Estimated by a model fitted to DFT

ML-HSE06 gives the La-on-Zr substitution immediately neighbouring the Mn interstitial in HfZrO4 (Pc) (an ordered alloy) (remark: shallow levels aren't counted) a CBM-referenced depth of ε(+5/+4) of 5.21 eV.
estimated HSE06 gives a nearest-neighbor pair of a vacant aluminum site and yttrium replacing an aluminum atom in rhombohedral LaAlO3 (remark: shallow levels aren't counted) a -1/-3 thermodynamic level (from VBM) of 1.17 eV.